Machine-learning estimates, not calculations

formula, space group, system, theory, remark, result
wurtzite beryllia, P6₃mc, fluorine-selenium pair (F_O–Se_O), ML-predicted DFT-HSE06, -, binding energy (positive if they attract) (F_O(-1) + Se_O(0) → F_O–Se_O(-1)) 1.09 eV
rhombohedral perovskite LAO, -, calcium-selenium pair (Ca_La–Se_O), estimated DFT-HSE06, shallow levels aren't counted, transition level above valence band (+5/+3) 0.18 eV